Estimated by a model fitted to DFT

According to ML-HSE06, the complex formed by a Sr-on-Zr substitution and a Zn-on-Zr substitution (Sr_Zr–Zn_Zr) in ordered Hf₀.₅Zr₀.₅O₂ [Pc, No. 7] (ordered alloy structure) has a binding energy (Fermi level at the conduction band minimum, > 0 is attractive) of -0.48 eV.
At the ML-predicted HSE06 level, the complex formed by P at a substitutional site and S at a substitutional site (P_Ge–S_Ge) in diamond-cubic Ge [Fd3̄m, No. 227] shows a binding energy ((P_Ge–S_Ge)⁻ from P_Ge⁺ + S_Ge⁰ + 2 e⁻, > 0 is attractive) of 0.94 eV.
According to ML-estimated HSE06, the complex formed by a W-on-In substitution and interstitial Co (W_In–Coᵢ) in bixbyite In₂O₃ has a binding energy (neutral defects, > 0 is attractive) of -0.43 eV.
At the ML-HSE06 level, the complex formed by a Mo-on-Ga substitution and interstitial K (Mo_Ga–Kᵢ) in zinc-blende GaAs [F4̄3m, No. 216] shows a binding energy ((Mo_Ga–Kᵢ)²⁺ from Mo_Ga⁺ + Kᵢ⁺, > 0 is attractive) of -0.1 eV.
According to estimated HSE06, the complex formed by C on the Si site and a Ti-on-Si substitution (C_Si–Ti_Si) in 4H-SiC has a binding energy (neutral defects, > 0 is attractive) of 0.07 eV.
According to ML-HSE06, the complex formed by a P-on-In substitution and a W-on-Ga substitution (P_In–W_Ga) in CuAu-type In₀.₅Ga₀.₅As (ordered alloy structure) has a binding energy (neutral defects, > 0 is attractive) of 0.32 eV.
At the ML-predicted HSE06 level, the complex formed by a Sb-on-B substitution and interstitial Mn (Sb_B–Mnᵢ) in h-BN [P6₃/mmc, No. 194] shows a binding energy (Fermi level at the valence band maximum, > 0 is attractive) of -2.25 eV.
According to ML-predicted HSE06, the complex formed by an Y-on-Ca substitution and interstitial C (Y_Ca–Cᵢ) in fluorite CaF₂ has a binding energy (neutral defects, > 0 is attractive) of 3.73 eV.
According to surrogate HSE06, the complex formed by interstitial F and interstitial K (Fᵢ–Kᵢ) in alpha-Al₂O₃ has a binding energy ((Fᵢ–Kᵢ)⁺ from Fᵢ⁰ + Kᵢ⁺, > 0 is attractive) of 0.45 eV.
At the ML-predicted HSE06 level, the complex formed by an In-on-Si substitution and Si on the N site (In_Si–Si_N) in β-Si₃N₄ shows a binding energy ((In_Si–Si_N)⁴⁺ from In_Si⁺ + Si_N²⁺ + h⁺, > 0 is attractive) of 5.34 eV.
At the ML-HSE06 level, interstitial Be next to interstitial Cr in wurtzite GaN [P63mc] shows a binding energy ((Beᵢ–Crᵢ)⁰ from Beᵢ²⁺ + Crᵢ⁰ + 2 e⁻, > 0 is attractive) of 1.03 eV.
At the ML-estimated HSE06 level, the complex formed by an Al-on-Si substitution and a Ga-on-Si substitution (Al_Si–Ga_Si) in sinoite (Si₂N₂O) shows a binding energy ((Al_Si–Ga_Si)⁻ from Al_Si⁻ + Ga_Si⁰, > 0 is attractive) of 0.32 eV.
At the estimated HSE06 level, the complex formed by Ag at a substitutional site and Ga at a substitutional site (Ag_Si–Ga_Si) in diamond cubic Si [Fd3̄m, No. 227] shows a binding energy (Fermi level at the valence band maximum, > 0 is attractive) of 1.28 eV.
According to ML-estimated HSE06, C on O's site next to Ga on Mg's site in MgO [Fm-3m] has a binding energy ((C_O–Ga_Mg)⁷⁺ from C_O⁶⁺ + Ga_Mg⁺, > 0 is attractive) of -2.01 eV.
According to ML-estimated HSE06, the complex formed by a Ca-on-Sn substitution and an In-on-Sn substitution (Ca_Sn–In_Sn) in rutile SnO₂ [P4₂/mnm, No. 136] has a binding energy ((Ca_Sn–In_Sn)⁻ from Ca_Sn⁰ + In_Sn⁻, > 0 is attractive) of 0.51 eV.
At the ML-estimated HSE06 level, the complex formed by a Cu-on-Hf substitution and an In-on-Hf substitution (Cu_Hf–In_Hf) in monoclinic HfO₂ [P2₁/c, No. 14] shows a binding energy ((Cu_Hf–In_Hf)⁻ from Cu_Hf⁰ + In_Hf⁻, > 0 is attractive) of 0.64 eV.
At the surrogate HSE06 level, the complex formed by a Nb-on-Zr substitution and interstitial N (Nb_Zr–Nᵢ) in baddeleyite (ZrO₂) shows a binding energy (neutral defects, > 0 is attractive) of 1.77 eV.
At the estimated HSE06 level, Sc on Al's site next to interstitial O in wurtzite AlN [P63mc] shows a binding energy (Fermi level at the valence band maximum, > 0 is attractive) of 0.45 eV.
According to ML-predicted HSE06, the complex formed by a N-on-O substitution and interstitial F (N_O–Fᵢ) in monoclinic Ga₂O₃ has a binding energy (Fermi level at the conduction band minimum, > 0 is attractive) of -0.31 eV.
According to ML-estimated HSE06, the complex formed by an Al-on-Si substitution and interstitial H (Al_Si–Hᵢ) in α-quartz SiO₂ [P3₂21, No. 154] has a binding energy (neutral defects, > 0 is attractive) of 5.93 eV.
According to ML-predicted HSE06, Cl on O's site next to interstitial Fe in ZrSiO4 [I41/amd] has a binding energy (neutral defects, > 0 is attractive) of 0.67 eV.
According to estimated HSE06, the complex formed by an Al-on-Zn substitution and a Na-on-Ga substitution (Al_Zn–Na_Ga) in InGaZnO₄ [P2/m, No. 10] (ordered alloy structure) has a binding energy ((Al_Zn–Na_Ga)⁰ from Al_Zn⁺ + Na_Ga⁻, > 0 is attractive) of 0.57 eV.
According to estimated HSE06, Ga on Ge's site next to Zr on Ge's site in alpha-quartz GeO2 [P3121] has a binding energy ((Ga_Ge–Zr_Ge)⁻ from Ga_Ge⁻ + Zr_Ge⁰, > 0 is attractive) of 0 eV.
According to estimated HSE06, the complex formed by N at a substitutional site and interstitial vanadium in C [Fd3̄m, No. 227] has a binding energy (neutral defects, > 0 is attractive) of 3.8 eV.
According to ML-predicted HSE06, the complex formed by an Al-on-Ti substitution and a Cl-on-O substitution (Al_Ti–Cl_O) in anatase (TiO₂) has a binding energy (neutral defects, > 0 is attractive) of 3.49 eV.
According to ML-estimated HSE06, Hf on Zn's site next to Y on Zn's site in zinc-blende ZnS [F-43m] has a binding energy ((Hf_Zn–Y_Zn)⁺ from Hf_Zn⁰ + Y_Zn⁺, > 0 is attractive) of 0.37 eV.
According to estimated HSE06, Ag on W's site next to interstitial K in 2H-WSe2 [P63/mmc] has a binding energy (Fermi level at the conduction band minimum, > 0 is attractive) of 1.26 eV.
According to ML-estimated HSE06, the complex formed by a Zn-on-In substitution and an In interstitial (Zn_In–Inᵢ) in zinc-blende InP has a binding energy ((Zn_In–Inᵢ)²⁺ from Zn_In⁻ + Inᵢ³⁺, > 0 is attractive) of 1.64 eV.
According to ML-estimated HSE06, the complex formed by a Ba-on-Y substitution and interstitial Cu (Ba_Y–Cuᵢ) in C-type Y₂O₃ has a binding energy ((Ba_Y–Cuᵢ)⁺ from Ba_Y⁻ + Cuᵢ²⁺, > 0 is attractive) of 0.71 eV.
At the surrogate HSE06 level, the complex formed by a S-on-O substitution and interstitial Co (S_O–Coᵢ) in cuprite Cu₂O shows a binding energy ((S_O–Coᵢ)⁻ from S_O⁰ + Coᵢ⁻, > 0 is attractive) of 0.08 eV.
At the surrogate HSE06 level, the complex formed by O on the Al site and a La-site vacancy (O_Al–V_La) in rhombohedral perovskite LaAlO₃ shows a binding energy ((O_Al–V_La)⁰ from O_Al²⁺ + V_La²⁻, > 0 is attractive) of 1.39 eV.
According to ML-predicted HSE06, the complex formed by a C-on-Sb substitution and a Se-on-Sb substitution (C_Sb–Se_Sb) in zinc-blende GaSb [F4̄3m, No. 216] has a binding energy ((C_Sb–Se_Sb)⁰ from C_Sb⁻ + Se_Sb⁺, > 0 is attractive) of 0.13 eV.